Learned estimates of DFT results (not simulated directly)

1. Fe2Ni2O10SiW in Pnma, no. 62: ML-DFT-HSE06 predicted band gap 3.18 eV
2. ordered Cs0.75Rb0.25H in I4/mmm, no. 139: ML-DFT-HSE06 predicted band gap 3.08 eV
3. Al2As4GaTl in Pmn2_1, no. 31: ML-G0W0 with spin-orbit coupling predicted band gap 1.36 eV
4. AuCa7MnO19Sr8 in Cc, no. 9: ML-DFT-HSE06 predicted band gap 2.11 eV
5. BaNi2N2 in I4/mmm: ML-DFT-HSE06 predicted band gap 0.03 eV
6. BaHf2O10Sr4Zn in P3m1, no. 156: ML-DFT-HSE06 predicted band gap 4.76 eV
7. Ca5O6Sr in C2/m, no. 12: ML-evGW0 predicted band gap 6.49 eV
8. Ba2AlTaO6 in Fm-3m: ML-DFT-HSE06 predicted band gap 5.13 eV